Surrogate-model predictions

3C-SiC, complex of substitutional boron on the silicon sublattice and a Ge_Si substitution
functional: ML-predicted HSE06
complex binding energy, B_Si(0) + Ge_Si(0) → B_Si–Ge_Si(0): 0 eV

theta-Al2O3 (space group C2/m), complex of substitutional chlorine on the oxygen sublattice and a tungsten atom occupying an aluminum site
functional: estimated HSE06
neutral-state association energy: 2.01 eV

wurtzite AlN, nearest-neighbor pair of a C interstitial and a Be atom occupying an Al site
functional: ML-HSE06
binding energy for Be_Al(-1) + C_i(0) → Be_Al–C_i(-1): 1.11 eV

wurtzite GaN, complex of substitutional Te on the N sublattice and interstitial H
functional: ML-estimated HSE06
binding energy (positive if they attract) (Te_N(+1) + H_i(+1) → Te_N–H_i(+2)): -0.33 eV

cubic InP (space group F-43m), complex of substitutional As on the P sublattice and a Mg_In substitution
functional: ML-HSE06
binding energy with the Fermi level at the conduction band's bottom: 0.03 eV

monoclinic ZrO2, Si_O-Sr_Zr pair
functional: surrogate HSE06
reaction energy gain for Si_O(+6) + Sr_Zr(-2) → Si_O–Sr_Zr(+4): 3.03 eV

hafnon (HfSiO4), Br replacing an O atom next to a Co interstitial
functional: ML-predicted HSE06
stabilization energy of the pair in Br_O(-1) + Co_i(0) → Br_O–Co_i(-1): 0.71 eV

bixbyite In2O3, 1NN complex of substitutional Si on the In site with S occupying one O site
functional: ML-HSE06
binding energy for S_O(+6) + Si_In(+1) → S_O–Si_In(+7): -0.03 eV

monoclinic HfO2, C at an O site paired with W substituting for Hf
functional: ML-estimated HSE06
neutral binding energy: 3.41 eV

silicon, substitutional arsenic on the silicon sublattice paired with a Mn_i interstitial
functional: surrogate HSE06
fixed-charge binding energy for As_Si(+1) + Mn_i(+1) → As_Si–Mn_i(+2): -0.3 eV

alpha-quartz SiO2 (space group P3221), O on Si's site next to interstitial F
functional: ML-HSE06
binding energy of the neutral pair: 3.7 eV

hexagonal La2O3, first-neighbour pair formed by Mg at a site normally held by La and Ge on the La sublattice
functional: ML-HSE06
defect-pair binding energy for Ge_La(-1) + Mg_La(-1) → Ge_La–Mg_La(-2): 0.15 eV

wurtzite BeO, single Si atom replacing Be and the H_i defect side by side
functional: ML-HSE06
binding energy, neutral complex from neutral partners: 3.29 eV

2H-WSe2, one P atom in place of a host W atom as a nearest neighbour of substitutional Sr on the W site
functional: ML-estimated HSE06
pair binding energy (P_W(0) + Sr_W(0) → P_W–Sr_W(0)): 1.23 eV

hexagonal BN, nearest-neighbor pair of Sb at a B site and a Ca atom occupying a B site
functional: ML-predicted HSE06
binding energy, neutral complex from neutral partners: 2.06 eV

cubic diamond (C), Co_i defect in the first coordination shell of substitutional Zn on the C site
functional: surrogate HSE06
binding energy (positive if they attract) (Zn_C(-2) + Co_i(+1) → Zn_C–Co_i(-1)): 3.36 eV

zinc-blende GaP, substitutional Se on the P sublattice next to an extra, interstitial Na atom
functional: ML-predicted HSE06
neutral complex dissociation energy: -0.12 eV

HfZrO4 (space group Pc), complex of P substituting for Zr and one Lu atom in place of a host Zr atom at nearest-neighbour separation, an ordered alloy
functional: estimated HSE06
binding energy of the pair in charge state -4: -0.17 eV

SiGe, ordered as zinc blende (the real alloy is random), Sn_Ge-Na_i pair
functional: ML-predicted HSE06
binding energy (positive if they attract) (Fermi level at the conduction band's bottom): 0.11 eV

rock-salt MgO, Cu_Mg substitution paired with Sn in place of one Mg atom
functional: ML-estimated HSE06
binding energy (positive if they attract) (Cu_Mg(-1) + Sn_Mg(+2) → Cu_Mg–Sn_Mg(+1)): 1.12 eV

InGaZnO4 (space group P2/m), nearest-neighbor pair of a Na_i interstitial and Sn at an In site, an ordered alloy
functional: ML-predicted HSE06
energy gain upon Sn_In(+1) + Na_i(+1) → Sn_In–Na_i(+2): -0.38 eV

orthorhombic Si2N2O, Ge_Si-Y_Si pair
functional: ML-estimated HSE06
neutral-state association energy: 0.21 eV

cubic Sc2O3 (space group Ia-3), interstitial Li as a nearest neighbour of F occupying one O site
functional: estimated HSE06
fixed-charge binding energy for F_O(+1) + Li_i(+1) → F_O–Li_i(+2): -0.24 eV

tungstenite (WS2) (space group P63/mmc), P_W-V_W pair
functional: ML-estimated HSE06
binding energy (positive if they attract) (P_W(-1) + v_W(0) → P_W–v_W(-1)): 0.54 eV